About these data: all values are estimated by a machine-learned model of the named method and are neither calculated nor measured. Some random noise has been added.

The entry for the B interstitial trapped by a single Bi3V defect in α-Ge records the surrogate HSE06 interstitial detachment energy (cost of moving the added interstitial far from the cluster, all species neutral) as 3.0 eV.
Q: What is the surrogate r²SCAN relaxed work of adhesion for Sr-terminated SrMoO3(001) coated with Sb(0001), with 4.8e14 H atoms per square centimetre at the boundary (remark: not checked against measurements)? A: 0.5 J m-2.
Property: association energy (energy released on pairing) for neutral defects; system: a Nb–Al defect pair (Nb_Ge–Al_i) in rutile germanium oxide (P42/mnm); surrogate HSE06 value: about -0.35 eV.
Surrogate HSE06 predicts the complex binding energy (neutral pair from neutral constituents, isolated defects minus complex) for a nitrogen–cobalt defect pair (N_O–Co_i) in alpha-aluminum oxide to be about 6.1 eV.
Using surrogate HSE06, we find that the pair binding energy (neutral defects, positive if bound) for the Fe_i-Y_Sc associate in cubic scandium oxide is 0.89 eV.
As for diamond cubic Si containing interstitial Nb attached to a cluster of four B substituted next to a vacancy, the trapping energy (energy released when the neutral cluster binds one more neutral interstitial) with surrogate HSE06 comes out at 3.8 eV.
[surrogate r²SCAN] The segregation energy (energy change on moving the dopant from inside the semiconductor to its most stable interface site) for one Bi atom in place of a host Si atom at the interface that Si(100) forms with Zr6FeAl2 (remark: an idealized interface) is -1.2 eV.
For a pair made of a B-for-Si substitution and interstitial Cr (B_Si–Cr_i) in zinc-blende SiGe (an ordered alloy), we find the surrogate HSE06 binding energy (neutral defects, positive if bound) to be 1.7 eV.
If you need the dopant segregation energy for substitutional C on the Si site placed at the Pb-on-Si(100) interface (remark: an idealized interface), surrogate r²SCAN gives -0.45 eV.
[surrogate r2SCAN+rVV10] The film-substrate work of separation (including relaxation, with the impurity remaining on the surface where it is more stable) for the In(101)/Al-terminated Ti2AlN(0001) boundary decorated with 7.3e14 N atoms per square centimetre (remark: this method has passed no lab check, and failed one on pairs that react) is 0.9 J m-2.
Note on B at the Sr position adjacent to P at the Sr position (BSr–PSr) in antiferrodistortive strontium titanium trioxide: pair binding energy (neutral defects, isolated defects minus complex) with surrogate HSE06 is about 0.4 eV.
Within surrogate HSE06, the binding energy Eb (> 0 is attractive) for neutral defects for the Mg–Li complex (Mg_Sn–Li_i) in rutile SnO2 (P4_2/mnm, no. 136) comes to 3.18 eV.
Method: surrogate HSE06; property: neutral binding energy (referenced to the two isolated neutral defects, positive if pairing is favoured); structure: Te occupying one S site and the Ti adatom in adjacent positions in the monolayer WS2 lattice; value: 0.6 eV.
Entry for the HfSi (FeB type)/SiGe(100) heterointerface hosting the Zn_Si substitutional defect (remark: an idealized interface): surrogate r²SCAN segregation energy (energy change on moving the dopant from inside the semiconductor to its most stable interface site) = -1.5 eV.
Result for the Zr_i defect in the interfacial region of Cu/Si(111) (remark: an idealized interface), surrogate r²SCAN level, bulk-to-interface segregation energy: -0.59 eV.
